Surrogate-model predictions

Compound; Method; Remark; Interfacial work of separation [J m-2]
Ta2Ni(110) [I4/mcm]/ScAl3(100) [Pm-3m] interface; ML-r²SCAN+rVV10; -; 3.97
I4/mmm WSi2(110) on P63mc CdSe(0001)A; ML-r²SCAN+rVV10; this method failed a lab check: work of separation; 1.52
B6P(10-11) [R-3m]/GaSb(110) [F-43m] interface; ML-r²SCAN+rVV10; -; 2.12
Pm-3m TaIr3(100) on Pm-3m TmMg(110); ML-r²SCAN+rVV10; -; 4.54
PrCd(110) [Pm-3m]/Co2AlSi2(01-11) [P-3m1] interface; ML-r²SCAN+rVV10; -; 2.56
SrRuO3(010) [Pnma]/SnO2(100) [P4_2/mnm] interface; ML-r²SCAN+rVV10; this method failed a lab check: work of separation; 1.13
CoGe(001) [C2/m]/Ti3AlC2(0001) [P6_3/mmc] interface; ML-r²SCAN+rVV10; -; 4.24
Fd-3m TiW(110) [bcc (110)] on R-3m PtCoO2(0001); ML-r²SCAN+rVV10; -; 7.35